Learned estimates of DFT results (not calculations)

compound  space group  case  theory  remark  result
largely disordered OsAl on a-ZrO2, with 4.5 O/nm² at the interface  -  -  ML-r2SCAN meta-GGA  a learned potential made the glass  rigid work of separation 3.7 J/m²
Hf2Nb8Mo  C2/m  -  ML-r2SCAN meta-GGA  -  free-carrier plasma frequency 4.9 eV
rhombohedral MgGeS2  R-3m  -  ML-r2SCAN+rVV10  -  shear modulus G 51 GPa
ZnSTe (Te content 56.25%)/GaAsSb (Sb content 37.5%) heterojunction on a (110) Ge substrate  -  -  ML-HSE06 + SOC  this method failed a lab check  valence band lineup (ZnS0.4375Te0.5625 measured from GaAs0.625Sb0.375) -0.9 eV
CaAl2O4  Pnma  Ca migration by the interstitial mechanism, charge: 2, path: the easiest  ML-HSE06 on a learned potential's paths  -  diffusion energy barrier 2.4 eV
monoclinic PbV(PO4)ClF  P2_1/c  -  ML-HSE06 hybrid DFT  -  predicted band gap 3.1 eV
rhombohedral CaTi2Ag5Ir2  R-3m  -  ML-r2SCAN meta-GGA  -  free-carrier plasma frequency 3.3 eV
metallic rhodium  -  dilute Y dopant  ML-r2SCAN meta-GGA  -  enthalpy of solution from the pure element -1.1 eV